Surrogate-model predictions

β-Ga2O3, Sc on Ga's site next to Sn on Ga's site by ML-estimated HSE06 => energy released by the reaction Sc_Ga(0) + Sn_Ga(+1) → Sc_Ga–Sn_Ga(+1) 0 eV
ZnS (F-43m), F_S with a neighbouring V_S in charge state +3, zinc-blende by ML-r2SCAN => diffusion barrier 1.68 eV
4H-SiC (P63mc), N_C-Na_i complex by ML-HSE06 => binding energy (positive if they attract) (Fermi level at the valence band's top) -0.52 eV
InGaAs2, Se atom at an interstitial site [0], ordered zinc-blende by surrogate HSE06 => migration barrier 0.66 eV
rutile GeO2, first-neighbour pair formed by W occupying one Ge site and Ge occupying one O site by ML-HSE06 => energy gain upon Ge_O(+4) + W_Ge(+2) → Ge_O–W_Ge(+6) -2.06 eV
monoclinic ZrO2, nearest-neighbor pair of phosphorus in place of one zirconium atom and niobium in place of one zirconium atom by ML-predicted HSE06 => binding energy (positive if they attract) (Nb_Zr(0) + P_Zr(+1) → Nb_Zr–P_Zr(+1)) 0.15 eV
Si2N2O (Cmc21), Fe on Si's site next to interstitial vanadium (V, which isn't a vacancy) by ML-predicted HSE06 => complex binding energy (> 0 is attractive) for Fe_{Si}^0 + vanadium_{i}^2+ → (Fe_{Si}-vanadium_{i})^2+ 2.25 eV
wurtzite AlN, As on N's site next to Ga on Al's site by ML-estimated HSE06 => binding energy with pair and constituents neutral 0.14 eV